About these data: all values are estimated by a machine-learned model of the named method and are neither calculated nor measured. Some random noise has been added.

Our ML-estimated HSE06 hybrid DFT estimate of the binding energy (positive means attraction) for neutral defects for the Ti_i–W_i complex in 2H-WSe2 (P6_3/mmc, No. 194) is 1.3 eV.
For the pair binding energy for neutral defects (> 0 is attractive) of the bismuth–arsenic complex (BiS–AsS) in tungstenite (WS2) (P6_3/mmc), ML-estimated HSE06 hybrid DFT yields 0.5 eV.
Note that the ML-estimated HSE06 hybrid DFT binding energy Eb for neutral defects (isolated defects minus complex) for Ca on Y's site next to interstitial Fe in cubic Y2O3 (Ia-3) is 5.0 eV.
With the ML-estimated HSE06 hybrid DFT functional, the E<sub>bind</sub> for neutral pair from neutral constituents (positive means attraction) for F on N's site next to Ta on B's site in BN (F-43m) works out to 0.5 eV.
ML-estimated HSE06 hybrid DFT binding energy Eb for neutral defects (energy released on pairing) for the Pt–Fe complex (Pt_i–Fe_i) in baddeleyite (ZrO2): about 0.7 eV.
The ML-estimated HSE06 hybrid DFT data give the association energy for neutral pair from neutral constituents (positive = bound) for the sulfur–vacancy complex (S(O)–V(O)) in tetragonal tin monoxide as about 0.8 eV.
At the ML-estimated HSE06 hybrid DFT level, the binding energy (positive if they attract) (between neutral defects) for substitutional Au on the B site complexed with a Mn interstitial in c-boron nitride is 3.99 eV.
For a vacancy of Ga next to F on As's site in zinc-blende GaAs (F-43m), we find the ML-estimated HSE06 hybrid DFT E_bind for neutral defects (energy released on pairing) to be 3.18 eV.
Estimated E_bind for neutral defects (isolated defects minus complex) for a Se substitutional on O next to a W interstitial defect in bixbyite In2O3 (ML-estimated HSE06 hybrid DFT): 0.23 eV.
Method: ML-estimated HSE06 hybrid DFT; property: Eb for neutral pair from neutral constituents (> 0 is attractive); structure: In on Be's site next to interstitial Co in wurtzite BeO (P63mc); value: 0.1 eV.
Entry for a C$_{\mathrm{P}}$-Se$_{\mathrm{P}}$ pair in zinc-blende InP (F$\bar{4}$3m): ML-estimated HSE06 hybrid DFT E$_{bind}$ (positive if bound) for neutral defects = 1.6 eV.
Result for a complex of an O-for-P substitution and a Na interstitial defect in indium(III) phosphide (InP), ML-estimated HSE06 hybrid DFT level, binding energy (positive if they attract) (between neutral defects): about 0.6 eV.
Estimated binding energy (positive if they attract) (between neutral defects) for the Mnᵢ–Feᵢ pair in B3 aluminum arsenide (ML-estimated HSE06 hybrid DFT): 1.73 eV.
